Neural-network predictions (not calculations)

Q: What does ML-DFT (r2SCAN) give for hexagonal Cu$_{5}$W in #182?
A: The phonon-limited resistivity at 300 K is 12.2 μΩ cm.